{"compound": "C7H7N2O8Pr", "space_group": "P-1, triclinic", "method": "ML-r²SCAN+rVV10", "formation energy [eV/atom]": -1.0}
{"compound": "colquiriite-type LiCaCoF6", "method": "ML-r²SCAN+U", "formation energy [eV/atom]": -3.1}